ML-r²SCAN+rVV10 with HSE06 band edges predicts that Zn vacancy in ZnCd7Te8 in P-1 (in the growth that favours it most) (remark: further charges may be stable) has a formation energy with Fermi level in mid gap of 0.88 eV.
an ML model of the study of a defect (r²SCAN, against HSE06's band edges) gives Ruᵢ in SrCaZn₂As₃ in C2/m, #12 (remark: further charges may be stable) a defect's formation energy in mid-gap, under the growth that favours it of 2.82 eV.
an ML model of the study of a defect (r²SCAN+rVV10, against HSE06's band edges) predicts that Ge_{Bi} in anti-K2NiF4-type Ca₄Bi₂O (remark: further charges may be stable) has a defect's formation energy in mid-gap, under the growth that favours it of 0.11 eV.
ML-r²SCAN with HSE06 band edges predicts that O_{F} in neodymium oxyfluoride (NdOF) in P4/nmm, #129 (at the chemical potential limit most favorable to the defect) (remark: further charges may be stable) has a formation energy with Fermi level in mid gap of -1.07 eV.
ML-r²SCAN+rVV10 with HSE06 band edges gives Hᵢ in Ca₂InS₄ in P1̄, #2 (at the chemical potential limit most favorable to the defect) (remark: further charges may be stable) a formation energy with Fermi level in mid gap of 1.12 eV.
ML-r²SCAN+rVV10 with HSE06 band edges predicts that Ga_{P} in gallium phosphide (GaP) in P6₃mc, #186 (at the chemical potential limit most favorable to the defect) (remark: further charges may be stable) has a formation energy with Fermi level in mid gap of 1.50 eV.
an ML model of the study of a defect (r²SCAN, against HSE06's band edges) gives Oᵢ in K₄ReO₄ in C2/m, #12 (remark: further charges may be stable) a defect's formation energy in mid-gap, under the growth that favours it of 0.98 eV.
ML-r²SCAN with HSE06 band edges predicts that interstitial H in Cu2Al2TeS3 in C2 (in the growth that favours it most) (remark: further charges may be stable) has a formation energy with Fermi level in mid gap of 1.66 eV.